Machine-learning estimates, not calculations

{"compound": "CrB-type TaB(010) grown on NaCl-type LaBi(100)", "method": "ML-estimated r²SCAN+rVV10", "work of interfacial separation [J m-2]": 2.39}
{"compound": "hexagonal WN(0001) grown on hexagonal Ru₇B₃(0001)", "method": "ML-estimated r²SCAN+rVV10", "work of interfacial separation [J m-2]": 6.84}
{"compound": "tetragonal V₃B₂(100) grown on hexagonal AlB₂(101̄2)", "method": "ML-estimated r²SCAN+rVV10", "work of interfacial separation [J m-2]": 4.59}
{"compound": "cubic Ir(100) grown on cubic CaF₂(110)", "method": "ML-estimated r²SCAN+rVV10", "remark": "this method failed a lab check: work of separation", "work of interfacial separation [J m-2]": 0.58}
{"compound": "P-43m Cu3VSe4(110) on I-42d CuGaSe2(110)", "method": "ML-estimated r²SCAN+rVV10", "work of interfacial separation [J m-2]": 0.68}
{"compound": "tetragonal FePd(101) grown on Cu3Au-type HfIr₃(111)", "method": "ML-estimated r²SCAN+rVV10", "work of interfacial separation [J m-2]": 4.47}
{"compound": "B2 ThTe(110) grown on L12 TmIn₃(100)", "method": "ML-estimated r²SCAN+rVV10", "work of interfacial separation [J m-2]": 1.63}
{"compound": "hexagonal Ru(101̄0) grown on rhombohedral SrCN₂(011̄2)", "method": "ML-estimated r²SCAN+rVV10", "remark": "this method failed a lab check: work of separation", "work of interfacial separation [J m-2]": 1.19}